ML estimates for materials that may not exist (not simulated directly):

ML-hybrid DFT (HSE06) run on Ca2PtAsC [P4/mmm] finished: estimated band-gap energy = 0.00 eV